Machine-learning estimates, not calculations

## R-3m Pt3Te4(0001) on P6/mmm MgB2(10-10)
ML-predicted r²SCAN+rVV10 results
W_sep: 1.4 J m-2

## film of nickel monoaluminide (110) on NbPd3 (101)
ML-predicted r²SCAN+rVV10 results
W_sep: 3.9 J m-2

## film of Pd3Sn (100) on LaMg2 (100)
ML-predicted r²SCAN+rVV10 results
W_sep: 3.4 J m-2

## film of LaZn (111) on dicalcium stannide (100)
ML-predicted r²SCAN+rVV10 results
remark: this method failed a lab check: work of separation
W_sep: 1.3 J m-2

## film of SrSn (010) on titanium trialuminide (101)
ML-predicted r²SCAN+rVV10 results
W_sep: 1.1 J m-2

## Fm-3m Pd(111) on Fd-3m LaRh2(111)
ML-predicted r²SCAN+rVV10 results
W_sep: 3.5 J m-2

## film of ScPt (110) on fcc cobalt (111)
ML-predicted r²SCAN+rVV10 results
W_sep: 3.3 J m-2

## film of pentatitanium trisilicide (0001) on hafnium diselenide (0001)
ML-predicted r²SCAN+rVV10 results
remark: this method failed a lab check: work of separation
W_sep: 1.5 J m-2

## film of Hf5Te4 (110) on hexagonal lanthanum (0001)
ML-predicted r²SCAN+rVV10 results
W_sep: 1.6 J m-2

## film of Ta2GaC (0001) on strontium nitride iodide (11-20)
ML-predicted r²SCAN+rVV10 results
remark: this method failed a lab check: work of separation
W_sep: 1.2 J m-2

## film of Pb2OClF (010) on strontium disulfide (112)
ML-predicted r²SCAN+rVV10 results
W_sep: 0.6 J m-2

## Fm-3m Li2O(111) on Cmc21 Zn2PN3(100)
ML-predicted r²SCAN+rVV10 results
W_sep: 1 J m-2